Estimates from a network trained on simulations for real and hypothetical materials

At the ML-r²SCAN+rVV10 level, HfNa2Mg2Se5 [C2/m, monoclinic] shows a hole eff. mass of 0.76 m₀.
At the ML-r²SCAN+rVV10 level, SrN2H14B2 [Pbcn, orthorhombic] shows a hole eff. mass of 2.83 m₀.
According to ML-r²SCAN, averaged at 300 K, over all directions, Ga2Y4O9 [P2_1/c, monoclinic] has an average hole effective mass of 9.7 m₀.
At the ML-r2SCAN level, LiSmHf2N4 [Cmcm] shows a hole eff. mass of 0.83 m₀.
According to ML-r2SCAN, Dy8Sm12Ba15O45 [C2, monoclinic] has a hole eff. mass of 3.7 m₀.
At the ML-r²SCAN+U level, GaInVTlO6 [P2_1/c, monoclinic] shows a hole eff. mass of 4.9 m₀.
According to ML-r²SCAN+rVV10, Si2B11P [Cm, monoclinic] has a hole eff. mass of 0.68 m₀.
According to ML-r2SCAN, UY2K3S6 [P2_1/c, monoclinic] has a hole eff. mass of 14.4 m₀.
According to ML-r2SCAN, SmLi2K5F10 [Pc, monoclinic] has a hole eff. mass of 19.2 m₀.
According to ML-r²SCAN+rVV10, ordered Ba2PBr0.5Cl0.5 [P2/m, monoclinic] has a hole eff. mass of 4.6 m₀.
According to ML-r²SCAN+rVV10, Mg4SbAsI2 [P-6m2] has a hole eff. mass of 0.85 m₀.
According to ML-r²SCAN+rVV10, LaHfRhW2O11 [P21] has a hole eff. mass of 6.1 m₀.